# Neural-network predictions for materials that may not exist

| crystal | functional | remark | electron barrier [eV] |
|---|---|---|---|
| TaN(110)/monolayer BiOI | ML-r²SCAN+rVV10 with HSE06 band edges | this method failed a lab check | -0.67 |